Surrogate-model predictions

Formula  Theory  Remark  Work of separation [J m⁻²]
P63/mmc Cr2AlC(0001) on I41md NbP(101)  ML-r2SCAN+rVV10  -  4.8
Fm-3m Co(110) on I4/mmm WSi2(001)  ML-r2SCAN+rVV10  -  4.1
TaN (10-10) (P-6m2) on top of orthorhombic Pd2B (101)  ML-r2SCAN+rVV10  -  1.7
I4/m Ta4N5(100) on I4/mmm SnF4(001)  ML-r2SCAN+rVV10  this method failed a lab check: work of separation  2.5
orthorhombic CaH2 (011) on top of perovskite NdScO3 (001)  ML-r2SCAN+rVV10  -  1.8
B2 HoMg (100) on top of hexagonal Nb3Te4 (10-10)  ML-r2SCAN+rVV10  -  2.2
orthorhombic Cd2GeAs4 (100) on top of hexagonal SrAgP (0001)  ML-r2SCAN+rVV10  -  1.1
tetragonal FePt (001) on top of hexagonal SrPd5 (10-10)  ML-r2SCAN+rVV10  -  3.8
tetragonal Cu2ZnSnSe4 (100) on top of spinel ZnCr2O4 (100)  ML-r2SCAN+rVV10  -  1.7
cubic Pd3Sn (100) on top of CsCl-type YbIn (100)  ML-r2SCAN+rVV10  -  3.5
Pnma YCuS2(100) on P4/nmm BiOCl(001)  ML-r2SCAN+rVV10  -  0.4
I4/mmm MoSi2(001) on Pm-3m Sc3InN(100)  ML-r2SCAN+rVV10  -  3.7
Ag(001) on B-ended W2B(001) (CuAl2 structure)  ML-r2SCAN+rVV10  this method has passed no lab check, and failed one on pairs that react  2.4
NaCl-type TbTe (100) on top of cubic ScSb (100)  ML-r2SCAN+rVV10  -  1.1
hexagonal PtSb (10-10) on top of cubic ZnAl2O4 (110)  ML-r2SCAN+rVV10  this method failed a lab check: work of separation  1.1
rhombohedral Ba3As2O8 (0001) on top of hexagonal Al5C3N (0001)  ML-r2SCAN+rVV10  -  0.6
hexagonal Tc (10-10) on top of tetragonal YSi2 (103)  ML-r2SCAN+rVV10  -  3.6
L12 ScRh3 (100) on top of α-Ta (110)  ML-r2SCAN+rVV10  -  6.3
tetragonal TaO2 (101) on top of rhombohedral Sb2TeSe2 (0001)  ML-r2SCAN+rVV10  this method failed a lab check: work of separation  1
cubic Li2S (111) on top of tetragonal K2PdCl4 (100)  ML-r2SCAN+rVV10  -  0.3
monoclinic Ag2SiS3 (10-1) on top of hexagonal InGaO3 (0001)  ML-r2SCAN+rVV10  -  0.8
perovskite SrBiO3 (011) on top of cuprite Cu2O (111)  ML-r2SCAN+rVV10  -  1.4
zircon-type TbPO4 (110) on top of zircon-type ZrSiO4 (110)  ML-r2SCAN+rVV10  -  1.4
hexagonal LaGa2 (0001) on top of trigonal SrGeTeO6 (11-22)  ML-r2SCAN+rVV10  this method failed a lab check: work of separation  4